Estimated by a model fitted to DFT

crystal  symmetry  system  functional  remark  result
HfO2  Pca21  vacancy-mediated P diffusion, polar orthorhombic, on O's site, paired with a vacancy of O, charge -1  ML-estimated HSE06  -  diffusion barrier 3.16 eV
InP  -  I_P + V_P complex carrying total charge +3, zinc-blende  ML-HSE06  -  rate-limiting migration barrier 2.41 eV
SiC  P63mc  Cu interstitial, q = +2, 4H  estimated HSE06  -  activation energy for migration 1.72 eV
monoclinic ZrO2  -  Cl on the O site paired with a Li_i interstitial  surrogate HSE06  shallow levels aren't counted  transition level above valence band (0/-1) 5.12 eV
zinc-blende GaSb  F-43m  Hf_Ga-Ta_Ga complex  ML-estimated HSE06  -  binding energy for all-neutral constituents 0.09 eV
2H-WSe2  -  In_W-P_W pair  ML-predicted HSE06  shallow levels aren't counted  transition level above valence band (0/-1) 0.22 eV
wurtzite GaN  P63mc  Mg on the Ga sublattice and a vacant N site on neighbouring sites  ML-estimated HSE06  -  binding energy, neutral complex from neutral partners 3.9 eV
tetragonal SnO  -  complex of an Y atom occupying a Sn site and a Cl atom at an interstitial site  estimated HSE06  -  fixed-charge binding energy (q = 0) 0.63 eV
ZB GaAs  -  interstitial Fe next to interstitial Li  surrogate HSE06  shallow levels aren't counted  transition level for +2/+1 relative to the VBM 0.42 eV
bulk 2H-WS2  -  first-neighbour pair formed by the Mg_W substitutional defect and one Co atom in an interstitial position  ML-HSE06  -  defect-pair binding energy for Mg_W(-2) + Co_i(+1) → Mg_W–Co_i(-1) 1.39 eV
wurtzite ZnO  -  In on Zn's site next to Mg on Zn's site  ML-HSE06  -  neutral complex dissociation energy -0.01 eV
zinc-blende GaP  -  C atom occupying a P site paired with Si at a Ga site  ML-HSE06  -  charge-neutral pair binding energy 2.85 eV
θ-Al2O3  C2/m  substitutional beryllium on the aluminum sublattice paired with a Be_Al substitution  surrogate HSE06  shallow levels aren't counted  transition level for +2/+1 relative to the VBM 0.02 eV
hafnon (HfSiO4)  -  W_Si-Mn_i pair  surrogate HSE06  shallow levels aren't counted  thermodynamic charge transition level (+5/+4) from the valence band 1.07 eV
zinc-blende ZnSe  F-43m  complex of nickel substituting for zinc and an oxygen atom at an interstitial site  ML-HSE06  -  binding energy (positive if they attract) (between neutral defects) 0.26 eV
wurtzite AlN  -  Mn atom occupying an Al site paired with Zr at an Al site  ML-HSE06  shallow levels aren't counted  transition level above valence band (+1/0) 1.75 eV
diamond  -  Be on C's site next to interstitial Mn  ML-HSE06  -  binding energy for all-neutral constituents 7.68 eV
β-Si3N4  -  complex of Ta substituting for Si and interstitial Na  ML-predicted HSE06  -  binding energy (positive if they attract) (Ta_Si(+1) + Na_i(+1) → Ta_Si–Na_i(+2)) -0.37 eV
MgO  Fm-3m  S occupying one O site as a nearest neighbour of the V_O defect  ML-HSE06  -  E_B (neutral) 0.2 eV
SiGe, ordered as zinc blende (the real alloy is random)  -  vacant Ge site beside substitutional W on the Si sublattice  ML-HSE06  -  reaction energy gain for W_Si(0) + v_Ge(-1) → W_Si–v_Ge(-1) 2.39 eV
Cu2O  Pn-3m  1NN complex of one N atom in place of a host O atom with the Cl_O substitutional defect  surrogate HSE06  -  fixed-charge binding energy for Cl_O(-1) + N_O(-1) → Cl_O–N_O(-2) -0.34 eV
monoclinic Ga2O3  -  Ca on Ga's site next to interstitial Fe  ML-predicted HSE06  -  binding energy for Ca_Ga(0) + Fe_i(+2) → Ca_Ga–Fe_i(+2) 0.56 eV
α-quartz SiO2  -  complex of a N atom occupying an O site and a Si vacancy  ML-predicted HSE06  -  binding energy, neutral complex from neutral partners 3.3 eV
HfZrO4  Pc  substitutional Sr on the Hf site and substitutional Al on the Hf site on neighbouring sites, an ordered alloy  estimated HSE06  shallow levels aren't counted  location of ε(-1/-3) above the valence band edge 1.85 eV
wurtzite BeO  P63mc  Mg on Be's site next to Mg on Be's site  ML-estimated HSE06  shallow levels aren't counted  transition level below conduction band (+1/0) 8.93 eV
TiO2  I41/amd  arsenic migration by the interstitial mechanism, anatase, charge +3  ML-r2SCAN  -  hopping barrier for long-range diffusion 1.44 eV
2H-MoS2  P63/mmc  O_S substitutional defect immediately neighbouring a single Se atom replacing S  ML-HSE06  -  E_B (neutral) 0.01 eV
Si2N2O  Cmc21  +3 state of Cr interstitial, orthorhombic  estimated HSE06  -  migration barrier 0.71 eV
alpha-quartz GeO2  -  K interstitial next to one Cu atom in place of a host Ge atom  ML-HSE06  -  energy released by the reaction Cu_Ge(-2) + K_i(+1) → Cu_Ge–K_i(-1) 2.42 eV
cassiterite (SnO2)  -  nearest-neighbour pair of Hf on the Sn sublattice and the Sr_Sn substitutional defect  surrogate HSE06  shallow levels aren't counted  energy of the -1/-2 transition above the valence band top 1.39 eV
hexagonal La2O3  -  complex of phosphorus substituting for oxygen and an O_i interstitial  estimated HSE06  -  binding energy (positive if they attract) (P_O(+3) + O_i(-2) → P_O–O_i(+1)) 2.83 eV
silicon  -  Sr in interstitial configuration in charge state +2  ML-predicted HSE06  -  diffusion barrier 1.6 eV